Compound	Theory	Remark	Static dielectric constant ε_0
glassy As–Se (16 at.% As and 84 at.% Se)	ML-r²SCAN	a learned potential made the glass	9.2